ML estimates for real and hypothetical materials.

## Cr₂NiSrO₈ (P3̄m1)
ML-r²SCAN+U results
elastic stiffness constant C33: 102 GPa

## SrHCl (P4/nmm), at 300 kelvin
ML-DFT (r2SCAN) results
median free path ℓ of the phonons that carry heat: 12.4 nm

## AuY₃ (P4/mmm)
ML-DFT (r2SCAN) results
longitudinal elastic wave velocity (v_l): 3.74 km s⁻¹

## Si₆Ag₄Os₅Au₁₆ (P4/mmm)
ML-DFT (r2SCAN) results
interband imaginary permittivity ε″ at 2 eV: 19.4